According to ML-HSE06, LaSbO$_4$ (C2/c) has an optical permittivity ε$_{opt}$ of 3.86.

According to ML-r²SCAN, HfPbSi2O7 (P-1) has an optical permittivity ε$_{opt}$ of 3.64.

According to ML-r²SCAN, alpha-BaHfP$_2$O$_8$ has a r2SCAN-calculated ε$_{inf}$ of 2.82.

At the ML-HSE06 with spin–orbit coupling level, InAs0.8125Sb0.1875/In0.5625Ga0.4375As0.8125P0.1875 on InP(001) (remark: this method failed a lab check) shows a ΔE$_v$ (first layer relative to the second layer) of 0.46 eV.